triclinic Ru5Ti5O14 (P1, #1) was studied in ML-r2SCAN+U, where its m_h* equals 7.1 m_0.

C24H26N4O4 (P-1) was studied in ML-r2SCAN+rVV10, where its m_h* equals 9.2 m_0.

tetragonal Sr2CdSe2F2 (I4/mmm, #139) was studied in ML-r²SCAN, where its m_h* equals 0.95 m_0.

Within ML-r2SCAN+U, Na2ZnFe2S4N2O22 (C2/m) is found to have a m_h* of 9.9 m_0.

triclinic C20H10N4O2 (P-1, #2) was studied in ML-r2SCAN+rVV10, where its m_h* equals 4.2 m_0.

Within ML-r2SCAN, without spin-orbit coupling, averaged at 300 K, over all directions, Y3AlGa2O9 (P-1) is found to have an average hole effective mass of 2.99 m_0.

orthorhombic Ba5Nb2O10 (Cmc21, #36) was studied in ML-r²SCAN, where its m_h* equals 13.0 m_0.

tetragonal LiCa2SbO (P4/mmm, #123) was studied in ML-HSE06 with spin-orbit coupling where it matters, averaged at 300 K, over all directions, where its average effective mass of holes with the HSE06 hybrid functional equals 0.186 m_0.

Within ML-r2SCAN+rVV10, trigonal CsRb2Cl3 (P-3m1, #164) is found to have a m_h* of 4.9 m_0.

Within ML-r2SCAN+rVV10, Cs2NbI5Br (I4mm) is found to have a m_h* of 7.8 m_0.

Within ML-r²SCAN, orthorhombic KLiHf6Ta2N12 (Pmmn, #59) is found to have a m_h* of 1.17 m_0.

FeBeF6 (R-3) was studied in ML-r2SCAN+U, where its m_h* equals 7.7 m_0.

monoclinic Ba2CrOF6 (Cc, #9) was studied in ML-r²SCAN, where its m_h* equals 18.6 m_0.

orthorhombic Ca2HfS4 (Cmmm, #65) was studied in ML-r²SCAN, where its m_h* equals 0.82 m_0.

rhombohedral CsRb2LaCl6 (R3, #146) was studied in ML-r2SCAN+rVV10, where its m_h* equals 19.9 m_0.